A machine-learned model estimated all of the following values to approximate the stated functional; they are not calculations or measurements. Some random noise has been added.

The association energy (neutral pair from neutral constituents, energy released on pairing) that ML-estimated HSE assigns to a defect pair of a Ba substitutional on Ga and a Cl substitutional on Sb in gallium(III) antimonide-I is 2.7 eV.
The ML-estimated HSE number for the total binding energy (fully separated minus clustered, neutral charge states throughout) of a vacancy decorated with three B and one In on adjacent substitutional sites in diamond cubic Si is 3.0 eV.
Note that the ML-estimated r²SCAN interfacial segregation energy for a single nitrogen interstitial at the interface of Si(001) with an overlayer of a-Hf$_{0.5}$Zr$_{0.5}$O$_{1.45}$N$_{0.36}$ (remark: an idealized interface; a learned potential made the glass) is -1.1 eV.
Property: pairing energy for neutral defects (energy released on pairing); system: the Cd–H complex (Cd_{Hf}–H_{O}) in Hf1 O2 (Pca21, #29); ML-estimated HSE value: 1.8 eV.
We consider a nearest-neighbor Br_O–Fe_i pair in zirconium silicate (I4_1/amd), for which the ML-estimated HSE binding energy (energy cost of separating the pair) for neutral defects is -1.14 eV.
The neutral-state binding energy obtained with ML-estimated HSE for a single oxygen atom replacing Se with the gallium-on-W substitution as its nearest neighbour in ML WSe$_2$ is about 0.6 eV.
With exchange and correlation described by ML-estimated HSE, the incremental binding energy (separate cluster and interstitial minus the combined complex, all neutral) for the complex formed when interstitial platinum joins a single Sn2V defect in α-germanium is 3.3 eV.
Q: What is the ML-estimated r²SCAN energy of segregation (dopant at the optimal interface site minus dopant in the semiconductor) for one aluminum atom in an interstitial position where Mg meets Si(111) (remark: an idealized interface)? A: about -1.9 eV.
Our ML-estimated HSE estimate of the E_bind (isolated defects minus complex) for neutral pair from neutral constituents for the complex formed by Pt at the Si position and P at the Si position (PtSi–PSi) in zinc-blende Si0.5Ge0.5 (ordered alloy) is 1.5 eV.
For the energy of segregation (dopant at the optimal interface site minus dopant in the semiconductor) for the arsenic-on-Ge substitution at the interface of VGe$_2$ on Ge(110) (remark: an idealized interface), the ML-estimated r²SCAN value is about -1.5 eV.
The ML-estimated r2SCAN+rVV10 functional places the work of separation for Sr(111) on V$_2$C(111) with 1.3e15 silicon atoms per square centimetre between them (remark: this method has passed no lab check, and failed one on pairs that react) at 2.2 J/m2.
At the ML-estimated r²SCAN level, the dopant segregation energy (best interface site relative to the semiconductor interior, negative if the interface is preferred) for carbon on the Si sublattice located at the Si(001)/Ni$_5$Ga$_3$ boundary (remark: an idealized interface) is -0.1 eV.
Here the association energy (energy released on pairing, with all species neutral) for the tantalum adatom and bismuth on the W sublattice on neighbouring sites in ML WSe$_2$ is given by ML-estimated HSE as 2.28 eV.
The ML-estimated HSE result for the pairing energy for neutral pair from neutral constituents (positive means attraction) of a complex of interstitial S and interstitial Ru in alpha-Al2O3 is 3.3 eV.
Within ML-estimated r²SCAN, the bulk-to-interface segregation energy for oxygen at an interstitial site at the interface between a-B$_{0.9}$Hf$_{0.1}$O$_{1.55}$ and Si(001) (remark: an idealized interface; a learned potential made the glass) comes to -1.4 eV.
Here the complex binding energy (energy released on pairing) for neutral pair from neutral constituents for the Hf_Si–Sr_Si complex in diamond cubic Si (Fd-3m, no. 227) is given by ML-estimated HSE as about 2.59 eV.
Note that the ML-estimated r2SCAN+rVV10 relaxed work of separation for a layer of Sn(100) on a substrate of Ga-terminated Ti$_2$GaC(0001) with 3.1 sulfur atoms per square nanometre sandwiched between them (remark: this method has passed no lab check, and failed one on pairs that react) is about 0.63 J/m2.
